Estimated by a model fitted to DFT

Q: What does ML-predicted r2SCAN give for mobile interstitial Re carrying total charge +1 in YF3 (orthorhombic)?
A: The migration barrier is 1.59 eV.

Q: What does surrogate HSE06 give for a complex of carbon in place of one boron atom and silicon in place of one boron atom in c-BN?
A: The energy lowering upon pairing, C_B(+1) + Si_B(+1) → C_B–Si_B(+2) is -0.78 eV.

Q: What does ML-estimated HSE06 give for the Be_In-V_In pair in bixbyite In2O3?
A: The charge-conserving binding energy for Be_In(+1) + v_In(+1) → Be_In–v_In(+2) is 1.21 eV.

Task: estimate the estimated HSE06 result for the La_Ga-V_Ga pair in wurtzite GaN.
Answer: charge-neutral pair binding energy 1.31 eV

Task: estimate the ML-estimated HSE06 result for P on O's site next to interstitial O in alpha-Al2O3 (R-3c).
Answer: charge-conserving binding energy for P_O(+3) + O_i(+1) → P_O–O_i(+4) 3 eV

Task: estimate the ML-predicted r2SCAN result for diffusing P interstitials carrying total charge -1 in bulk 2H-MoS2.
Answer: kinetic barrier to long-range diffusion 1.06 eV

Q: What does ML-predicted HSE06 give for a nearest-neighbor pair of substitutional tin on the lanthanum sublattice and a Nb_La substitution in rhombohedral LaAlO3?
A: The binding energy (positive if they attract) (Nb_La(+2) + Sn_La(+1) → Nb_La–Sn_La(+3)) is 0.12 eV.

Task: estimate the ML-HSE06 result for the 1NN complex of a single Hf atom replacing Sr with the Be-on-Ti substitution in tetragonal SrTiO3 (I4/mcm).
Answer: fixed-charge binding energy for Be_Ti(-2) + Hf_Sr(+2) → Be_Ti–Hf_Sr(0) 0.28 eV

Task: estimate the ML-estimated HSE06 result for the Ta_Ga-H_i pair in cubic GaP.
Answer: energy released by the reaction Ta_Ga(0) + H_i(-1) → Ta_Ga–H_i(-1) 0.67 eV

Task: estimate the ML-HSE06 result for Ga on O's site next to interstitial Li in wurtzite BeO.
Answer: binding energy of the complex formed via Ga_O(0) + Li_i(+1) → Ga_O–Li_i(+1) 0.69 eV

Q: What does ML-predicted HSE06 give for W at a Ga site beside Sn at a Ga site in beta-Ga2O3 (C2/m) (remark: shallow levels aren't counted)?
A: The transition level above valence band (+3/+2) is 2.05 eV.

Task: estimate the ML-estimated r2SCAN result for mobile interstitial Ti in the 0 charge state in ZnTe (zinc-blende).
Answer: rate-limiting migration barrier 0.79 eV